Within ML-r2SCAN+rVV10, a (0001) slab of TaAl$_{2}$BiTe$_{7}$ (space group P$\bar{3}$m1) is found to have a surface energy γ of 0.13 J/m².